cubic Cd2Na2O [Fd-3m, no. 227], (1 1 0) facet
functional: ML-r²SCAN+rVV10
surface energy per unit area: 0.53 J m⁻²

Sr2CaZn6 [P6/mmm], (10-13) surface
functional: ML-r2SCAN
surface energy per unit area: 0.75 J m⁻²

monoclinic Ru2Ni2TcCo7La8 [P21/c, no. 14], (0 0 1) facet
functional: ML-r2SCAN
surface energy per unit area: 0.95 J m⁻²

orthorhombic AlGeP3 [Pnma, no. 62], (1 0 1) facet
functional: ML-r2SCAN
surface energy per unit area: 0.80 J m⁻²

orthorhombic V9SrRb7Te22O8 [Cmm2, no. 35], (1 1 0) facet
functional: ML-r²SCAN+rVV10
surface energy per unit area: 0.24 J m⁻²

rhombohedral GaRh3Y2 [R-3m, no. 166], (10-11) facet
functional: ML-r2SCAN
surface energy per unit area: 1.67 J m⁻²

CAsSCl5 [Pnma], (121) surface
functional: ML-r²SCAN+rVV10
surface energy per unit area: 0.13 J m⁻²

trigonal Nb6Sr3F20 [P-3m1, no. 164], (10-12) facet
functional: ML-r2SCAN
surface energy per unit area: 0.36 J m⁻²

triclinic Ta16NaLi15O48 [P-1, no. 2], (0 1 1) facet
functional: ML-r2SCAN
surface energy per unit area: 0.90 J m⁻²

tetragonal Ni4Ag5 [I4/mmm, no. 139], (1 1 0) facet
functional: ML-r2SCAN
surface energy per unit area: 1.23 J m⁻²

monoclinic TaBaCsS4 [P21/m, no. 11], (0 1 0) facet
functional: ML-r²SCAN+rVV10
surface energy per unit area: 0.27 J m⁻²

monoclinic V3InO9 [P21, no. 4], (0 0 1) facet
functional: ML-r2SCAN
surface energy per unit area: 0.53 J m⁻²

monoclinic SnZrCs2Te4 [P2/c, no. 13], (0 1 0) facet
functional: ML-r²SCAN+rVV10
surface energy per unit area: 0.29 J m⁻²

La2AgAuCd [Cmmm], (110) surface
functional: ML-r2SCAN
surface energy per unit area: 0.87 J m⁻²

orthorhombic TaV2Mg [Immm, no. 71], (0 1 0) facet
functional: ML-r²SCAN+rVV10
surface energy per unit area: 1.87 J m⁻²

monoclinic GaAuHgS3 [Cm, no. 8], (0 0 1) facet
functional: ML-r²SCAN+rVV10
surface energy per unit area: 0.36 J m⁻²